Values estimated by a neural network (not calculations).

* hexagonal silicon nitride (10-10) contacted by B2 TiRe(110): ML-r2SCAN+rVV10 with HSE06 band edges (remark: this method failed a lab check) n-type SBH 3.35 eV
* cubic strontium titanate (100) contacted by cubic TaIr3(111): ML-r2SCAN+rVV10 with HSE06 band edges (remark: this method failed a lab check) n-type SBH 0.39 eV
* rhombohedral lithium tantalate (11-20) contacted by cubic LaRh2(110): ML-r2SCAN+rVV10 with HSE06 band edges (remark: this method failed a lab check) n-type SBH 1.03 eV
* P63/mmc Sr(0001) on P-3m1 CaZn2P2(0001): ML-r2SCAN+rVV10 with HSE06 band edges (remark: this method failed a lab check) n-type SBH 0.73 eV
* rhombohedral Bi4Te3(10-14) contacted by orthorhombic dimolybdenum carbide (101): ML-r2SCAN+rVV10 with HSE06 band edges (remark: this method failed a lab check) n-type SBH 0.04 eV
* α-ThSiO4(110) contacted by hexagonal rhenium(0001): ML-r2SCAN+rVV10 with HSE06 band edges (remark: this method failed a lab check) n-type SBH 2.30 eV
* P4/mbm Mo3B2(100) on C2/m Lu2Si2O7(110): ML-r2SCAN+rVV10 with HSE06 band edges (remark: this method failed a lab check) n-type SBH 1.99 eV
* tetragonal copper zinc germanium sulfide (110) contacted by fcc silver(100): ML-r2SCAN+rVV10 with HSE06 band edges (remark: this method failed a lab check) n-type SBH 0.73 eV
* tetragonal magnesium fluoride (101) contacted by hexagonal titanium monoselenide (10-10): ML-r2SCAN+rVV10 with HSE06 band edges (remark: this method failed a lab check) n-type SBH 2.59 eV
* Pm-3m YPd3(111) on C2/m Y2Si2O7(110): ML-r2SCAN+rVV10 with HSE06 band edges (remark: this method failed a lab check) n-type SBH 2.17 eV
* rhombohedral magnesium cyanamide (11-20) contacted by cubic tantalum carbide (100), coincidence cell 4: ML-r2SCAN+rVV10 with HSE06 band edges (remark: this method failed a lab check) n-type SBH 1.94 eV
* C2/m Pt3Si(110) on F-43m BAs(100): ML-r2SCAN+rVV10 with HSE06 band edges (remark: this method failed a lab check) n-type SBH 1.49 eV
* P63/mmc C(0001) on P4/nmm Sr2OSe(001): ML-r2SCAN+rVV10 with HSE06 band edges (remark: this method failed a lab check) n-type SBH 2.79 eV
* tetragonal Zr3GeO8(101) contacted by hexagonal tungsten carbide (11-20): ML-r2SCAN+rVV10 with HSE06 band edges (remark: this method failed a lab check) n-type SBH 1.63 eV
* cubic titanium cobalt antimonide (110) contacted by MAX-phase Ti2AlN(0001): ML-r2SCAN+rVV10 with HSE06 band edges (remark: this method failed a lab check) n-type SBH 0.49 eV
* rosiaite-type lead metaantimonate (10-12) contacted by hexagonal Ta2AlC(0001): ML-r2SCAN+rVV10 with HSE06 band edges (remark: this method failed a lab check) n-type SBH 0.38 eV
* tetragonal Ba2ZnN2(001) contacted by cubic YPt3(100): ML-r2SCAN+rVV10 with HSE06 band edges (remark: this method failed a lab check) n-type SBH 0.37 eV
* cubic polonium dioxide (110) contacted by cubic trivanadium silicide (100): ML-r2SCAN+rVV10 with HSE06 band edges (remark: this method failed a lab check) n-type SBH -0.10 eV
* triclinic HZO(101) [baddeleyite (-101)] contacted by α-Pt2Si(112): ML-r2SCAN+rVV10 with HSE06 band edges (remark: this method failed a lab check) n-type SBH 2.12 eV
* Pm-3m LaZn(110) on C2/m Zn2V2O7(111): ML-r2SCAN+rVV10 with HSE06 band edges (remark: this method failed a lab check) n-type SBH 0.28 eV
* tetragonal InGaSb2(100) [zincblende (110)] contacted by tetragonal tantalum dioxide (101): ML-r2SCAN+rVV10 with HSE06 band edges (remark: this method failed a lab check) n-type SBH -0.03 eV
* P4/mmm TiAl(001) on P213 RuGe(100): ML-r2SCAN+rVV10 with HSE06 band edges (remark: this method failed a lab check) n-type SBH 0.29 eV
* Fm-3m TiN(100) on F-43m GaN(110): ML-r2SCAN+rVV10 with HSE06 band edges (remark: this method failed a lab check) n-type SBH 0.71 eV
* tetragonal NiSi3P4(102) contacted by tetragonal copper dialuminide (110): ML-r2SCAN+rVV10 with HSE06 band edges (remark: this method failed a lab check) n-type SBH 0.52 eV
* zinc-blende zinc telluride (100) contacted by cubic lanthanum antimonide (100): ML-r2SCAN+rVV10 with HSE06 band edges (remark: this method failed a lab check) n-type SBH 1.47 eV
* orthorhombic yttrium orthoferrite (110) contacted by cubic LaPd3(110): ML-r2SCAN+rVV10 with HSE06 band edges (remark: this method failed a lab check) n-type SBH 1.04 eV
* hexagonal gallium(II) sulfide (0001) contacted by cubic cobalt disilicide (110): ML-r2SCAN+rVV10 with HSE06 band edges (remark: this method failed a lab check) n-type SBH 0.71 eV
* orthorhombic strontium bismuth tantalate (110) contacted by hexagonal niobium diselenide (0001): ML-r2SCAN+rVV10 with HSE06 band edges (remark: this method failed a lab check) n-type SBH 2.18 eV
* orthorhombic tantalum(V) nitride (001) contacted by fcc copper(111): ML-r2SCAN+rVV10 with HSE06 band edges (remark: this method failed a lab check) n-type SBH 0.42 eV
* monoclinic scandium niobate (010) contacted by C15 YRh2(110): ML-r2SCAN+rVV10 with HSE06 band edges (remark: this method failed a lab check) n-type SBH 0.97 eV
* rhombohedral GST124(0001) contacted by orthorhombic Ta5B6(111): ML-r2SCAN+rVV10 with HSE06 band edges (remark: this method failed a lab check) n-type SBH -0.02 eV
* chalcopyrite copper aluminum ditelluride (110) contacted by cubic YMg(100): ML-r2SCAN+rVV10 with HSE06 band edges (remark: this method failed a lab check) n-type SBH 1.07 eV